Q: What does ML-r2SCAN and r2SCAN+rVV10 give for Cs$_{14}$Th$_7$CrPoI$_{43}$ in Fm$\bar{3}$m?
A: The static dielectric constant ε$_0$ is 7.3.

Task: estimate the ML-r2SCAN meta-GGA result for SrZr(VO$_4$)$_2$ in P$\bar{1}$ (at 300 K).
Answer: lattice thermal conductivity κ$_l$ in the absence of isotopic disorder 2.10 W m⁻¹ K⁻¹

Task: estimate the ML-DFT (PBEsol) result for the Sc$_5$Fe$_2$Ag(312) surface in I4/mcm.
Answer: electron work function 3.31 eV

Q: What does ML-r2SCAN on a learned potential's paths give for $\mathrm{Vac_{Sc}}$ migration in Sc$_5$Ge$_2$Te$_2$ in Cmce (path: the easiest)?
A: The activation barrier for hopping is 1.57 eV.

Q: What does ML-HSE06 hybrid DFT give for Ag$_2$ScLuS$_4$ in Imma?
A: The predicted bandgap energy is 2.18 eV.

Q: What does ML-HSE06 hybrid DFT give for substitutional zinc on the thallium site in TlLuTe$_2$ in R$\bar{3}$m (remark: further charges may be stable)?
A: The E(1+/0) - E$_{VBM}$ is 0.35 eV.

Task: estimate the ML-r2SCAN+rVV10 result for amorphous Au82Y11Sr7 oxide (remark: a learned potential made the glass).
Answer: mass density (ρ) 8.30 g/cm3

Q: What does ML-HSEsol give for Ge$_4$Te$_3$S in R$\bar{3}$m?
A: The predicted bandgap energy is 0.33 eV.

Q: What does ML-HSE06 + SOC give for In0.25Ga0.75As/Si0.71875Ge0.1875Sn0.09375 on In0.125Al0.875As(001) (remark: this method failed a lab check)?
A: The conduction band discontinuity ΔE$_c$ (positive if higher in Si$_{0.71875}$Ge$_{0.1875}$Sn$_{0.09375}$) is -0.03 eV.

Q: What does ML-r2SCAN meta-GGA give for the YMgSn$_2$(001) surface in I$\bar{4}$2m?
A: The electron work function is 4.11 eV.

Q: What does ML-HSE06 hybrid DFT give for Zn$_2$Ni(BF$_4$)$_2$F$_6$ in R$\bar{3}$?
A: The predicted bandgap energy is 3.30 eV.

Q: What does ML-r2SCAN with HSE06 band edges give for ZrCr2 on CdS(000-1) (remark: this method failed a lab check)?
A: The barrier height Φ$_{Bn}$ is 0.33 eV.